Formula; Symmetry; Case; Method; Result
La2YSnN; P4/mmm; (103) surface; ML-RPBE; adsorption energy of O by RPBE -2.92 eV
Ta2CuSi2; Immm; (112) surface; an ML model of the study of adsorption in HSE06+D4 (starting from r²SCAN's structures); adsorption energy of O by HSE06+D4 -1.48 eV
C9H16B10N2; P-1, no. 2; (0 1 1) surface; an ML model of the study of adsorption in HSE06 (starting from r²SCAN+rVV10's structures); adsorption energy of CO by HSE06 -0.06 eV
CaPt8Cu22Zn; P4/mmm, no. 123; (1 0 1) surface; an ML model of the study of adsorption in HSE06 (starting from r²SCAN's structures); adsorption energy of CO by HSE06 -1.80 eV
GaMo4Se8; P63/m; (10-10) surface; ML-RPBE; adsorption energy of H by RPBE -0.11 eV
ZnAl2SiP4; I-42m, no. 121; (2 1 1) surface; ML-r2SCAN; adsorption energy of H by r2SCAN -0.22 eV
ScZr3C3N; R3m, no. 160; (0001) surface; an ML model of the study of adsorption in HSE06 (starting from r²SCAN's structures); adsorption energy of CO by HSE06 -1.90 eV
CeNdSb2As2Ir4; I4/mmm; (001) surface; ML-r2SCAN; adsorption energy of S by r2SCAN -1.14 eV